Approximate values from a learned model for known or invented materials.

Ti4Sn2NO [P-3m1] by ML-DFT (r2SCAN) => C12 101 GPa
Pr2AgAu [P21/m] by ML-DFT (r2SCAN) => SOC-corrected formation energy -0.6 eV/atom
Ta2Mn5Ni2As [Pmm2] by ML-DFT (r2SCAN) => imaginary part of the interband dielectric function at 1.25 eV 38
Ca4Nd2CoP6 [I4/mmm] by ML-DFT (r2SCAN) (remark: probably metallic, and in good metals electrons carry most of the heat) => minimal lattice thermal conductivity (k_min) 0.8 W/(m·K)
C11H13Cl2P3OPt [P-1] by ML-r²SCAN + SOC => linear spin-splitting coefficient for holes 0.000 eV Å
Sr3AlRu [P-43m] by ML-DFT (r2SCAN) => magnetization 0.03 T
Ba2BiF8 [C2/m] by ML-DFT (r2SCAN) => r.m.s. Fermi speed 1.8 ×10⁵ m/s
Li2CuSb [F-43m], absolute temperature 300 K by ML-DFT (r2SCAN) => 50% thermal conductivity accumulation frequency 70 cm^-1
In0.9375Al0.0625As0.875Sb0.125/InxGa1−xSb (x = 0.0625) heterostructure (substrate: InP(001)) by ML-HSE06 + SOC => predicted bandgap of In0.0625Ga0.9375Sb 0.57 eV
AlOF [P63/mmc] by ML-r²SCAN shifted to the HSE06 gap => E_onset (direct absorption, α = 10/μm) 9.2 eV
Mn2Ga2Te8Ir3Ru5 [R-3m] by ML-DFT (r2SCAN) => energy of the lowest non-ferromagnetic order relative to the ferromagnetic state -23 meV per magnetic atom
Li2CoGe2O6 [Fdd2] by ML-r²SCAN+U => crystal density 4.1 g/cm3
Sm3CuCrS7 [P63], at 300 K by ML-DFT (r2SCAN) => median mean free path of heat carriers 40 nm
Y4SbZn2S [P-6m2] by ML-DFT (r2SCAN) => ρ × λ (worst axis) 47 ×10⁻¹⁶ Ω m²
orthorhombic antiperovskite Ba3GeO by ML-r²SCAN+rVV10 => C44 23 GPa
AgMg2GaTe4 [I-42m], interstitial rhodium (Rh_i) by ML-r²SCAN+rVV10, against HSE06's band edges => deepest defect transition level, from the nearer of the VBM and CBM 0.8 eV